Properties predicted by machine learning for real and hypothetical materials (not simulated directly).

β-(Al0.25Ga0.75)2O3/β-Al0.5In0.5GaO3 heterojunction, (001) orientation, at the in-plane lattice constant of β-Al1.5In0.25Ga0.25O3; an ML model of a dielectric-dependent hybrid+SOC (remark: this method failed a lab check); Ec(β-Al0.5In0.5GaO3) - Ec(β-Al0.5Ga1.5O3): -0.49 eV
Sr0.5Pb0.5TiO3/PbHfO3 heterojunction, (001) orientation, at the in-plane lattice constant of GdScO3; an ML model of a dielectric-dependent hybrid+SOC (remark: this method failed a lab check); Ec(PbHfO3) - Ec(Sr0.5Pb0.5TiO3): 0.42 eV
SrSnO3/BiGaO3 heterojunction, (001) orientation, at the in-plane lattice constant of K0.5Ag0.5Ta0.75Sb0.25O3; an ML model of a dielectric-dependent hybrid+SOC (remark: this method failed a lab check); Ec(BiGaO3) - Ec(SrSnO3): 0.23 eV
β-Al0.75In0.25GaO3/β-Al1.25In0.5Ga0.25O3 heterojunction, (−201) orientation, at the in-plane lattice constant of β-Ga2O3; an ML model of a dielectric-dependent hybrid+SOC (remark: this method failed a lab check); Ec(β-Al1.25In0.5Ga0.25O3) - Ec(β-Al0.75In0.25GaO3): 0.12 eV
β-Ga2O3/β-AlIn0.5Gd0.5O3 heterojunction, (−201) orientation, at the in-plane lattice constant of β-Al0.75Ga1.25O3; an ML model of a dielectric-dependent hybrid+SOC (remark: this method failed a lab check); Ec(β-AlIn0.5Gd0.5O3) - Ec(β-Ga2O3): 0.96 eV
LaSc0.25In0.75O3/PbTiO3 heterojunction, (001) orientation, at the in-plane lattice constant of KTa0.25Sb0.75O3; an ML model of a dielectric-dependent hybrid+SOC (remark: this method failed a lab check); Ec(PbTiO3) - Ec(LaSc0.25In0.75O3): -2.22 eV
PbZr0.5Ti0.5O3/Ba0.5Sr0.5TiO3 heterojunction, (001) orientation, at the in-plane lattice constant of SrZr0.75Sn0.25O3; an ML model of a dielectric-dependent hybrid+SOC (remark: this method failed a lab check); Ec(Ba0.5Sr0.5TiO3) - Ec(PbZr0.5Ti0.5O3): -0.55 eV
K0.5Na0.5NbO3/SrTiO3 heterojunction, (001) orientation, at the in-plane lattice constant of KNbO3; an ML model of a dielectric-dependent hybrid+SOC (remark: this method failed a lab check); Ec(SrTiO3) - Ec(K0.5Na0.5NbO3): 0.57 eV
Ba0.5Pb0.5Hf0.75Ti0.25O3/SrTiO3 heterojunction, (001) orientation, at the in-plane lattice constant of NdScO3; an ML model of a dielectric-dependent hybrid+SOC (remark: this method failed a lab check); Ec(SrTiO3) - Ec(Ba0.5Pb0.5Hf0.75Ti0.25O3): -0.64 eV
β-Al0.25In0.5Ga1.25O3/β-Ga2O3 heterojunction, (010) orientation, at the in-plane lattice constant of β-In0.25Ga1.75O3; an ML model of a dielectric-dependent hybrid+SOC (remark: this method failed a lab check); Ec(β-Ga2O3) - Ec(β-Al0.25In0.5Ga1.25O3): 0.21 eV
SrHf0.5Ge0.5O3/La0.5Y0.5LuO3 heterojunction, (001) orientation, at the in-plane lattice constant of Ba0.5Pb0.5TiO3; an ML model of a dielectric-dependent hybrid+SOC (remark: this method failed a lab check); Ec(La0.5Y0.5LuO3) - Ec(SrHf0.5Ge0.5O3): 0.56 eV
La0.5Y0.5GaO3/AgTaO3 heterojunction, (001) orientation, at the in-plane lattice constant of Na0.5Ag0.5Ta0.5Nb0.5O3; an ML model of a dielectric-dependent hybrid+SOC (remark: this method failed a lab check); Ec(AgTaO3) - Ec(La0.5Y0.5GaO3): -1.91 eV
β-(In0.25Ga0.75)2O3/β-Al0.25In0.25Ga1.5O3 heterojunction, (001) orientation, at the in-plane lattice constant of β-Al1.25Ga0.75O3; an ML model of a dielectric-dependent hybrid+SOC (remark: this method failed a lab check); Ec(β-Al0.25In0.25Ga1.5O3) - Ec(β-In0.5Ga1.5O3): 0.43 eV
LaAlO3/Ba0.5Pb0.5TiO3 heterojunction, (001) orientation, at the in-plane lattice constant of BiAl0.75Ga0.25O3; an ML model of a dielectric-dependent hybrid+SOC (remark: this method failed a lab check); Ec(Ba0.5Pb0.5TiO3) - Ec(LaAlO3): -2.12 eV
KNbO3/SrHfO3 heterojunction, (001) orientation, at the in-plane lattice constant of SrZr0.5Hf0.5O3; an ML model of a dielectric-dependent hybrid+SOC (remark: this method failed a lab check); Ec(SrHfO3) - Ec(KNbO3): 2.99 eV
Sr0.5Pb0.5ZrO3/BaTiO3 heterojunction, (001) orientation, at the in-plane lattice constant of KTaO3; an ML model of a dielectric-dependent hybrid+SOC (remark: this method failed a lab check); Ec(BaTiO3) - Ec(Sr0.5Pb0.5ZrO3): -1.53 eV
PbTiO3/SrZr0.25Ti0.75O3 heterojunction, (001) orientation, at the in-plane lattice constant of BaSnO3; an ML model of a dielectric-dependent hybrid+SOC (remark: this method failed a lab check); Ec(SrZr0.25Ti0.75O3) - Ec(PbTiO3): 0.26 eV
LaScO3/SrHfO3 on SrZr0.25Ti0.75O3(001); an ML model of a dielectric-dependent hybrid+SOC (remark: this method failed a lab check); Ec(SrHfO3) - Ec(LaScO3): -0.39 eV
β-(In0.125Ga0.875)2O3/β-AlIn0.5Ga0.5O3 heterojunction, (010) orientation, at the in-plane lattice constant of β-Al0.25Ga1.75O3; an ML model of a dielectric-dependent hybrid+SOC (remark: this method failed a lab check); Ec(β-AlIn0.5Ga0.5O3) - Ec(β-In0.25Ga1.75O3): 0.25 eV
LaAl0.5Sc0.5O3/Ba0.5Ca0.5Sn0.75Ti0.25O3 heterojunction, (001) orientation, at the in-plane lattice constant of GdScO3; an ML model of a dielectric-dependent hybrid+SOC (remark: this method failed a lab check); Ec(Ba0.5Ca0.5Sn0.75Ti0.25O3) - Ec(LaAl0.5Sc0.5O3): -1.77 eV
LaScO3/LaYO3 on Ba0.5Sr0.5TiO3(001); an ML model of a dielectric-dependent hybrid+SOC (remark: this method failed a lab check); Ec(LaYO3) - Ec(LaScO3): 0.61 eV
KTa0.25Nb0.75O3/AgTaO3 heterojunction, (001) orientation, at the in-plane lattice constant of LaScO3; an ML model of a dielectric-dependent hybrid+SOC (remark: this method failed a lab check); Ec(AgTaO3) - Ec(KTa0.25Nb0.75O3): 0.68 eV
Ba0.5Pb0.5ZrO3/Ba0.5Pb0.5Hf0.75Ge0.25O3 heterojunction, (001) orientation, at the in-plane lattice constant of Ba0.5Sr0.5Zr0.25Sn0.75O3; an ML model of a dielectric-dependent hybrid+SOC (remark: this method failed a lab check); Ec(Ba0.5Pb0.5Hf0.75Ge0.25O3) - Ec(Ba0.5Pb0.5ZrO3): 0.01 eV
LaScO3/LaAl0.5In0.5O3 heterojunction, (001) orientation, at the in-plane lattice constant of KTa0.5Nb0.5O3; an ML model of a dielectric-dependent hybrid+SOC (remark: this method failed a lab check); Ec(LaAl0.5In0.5O3) - Ec(LaScO3): -0.01 eV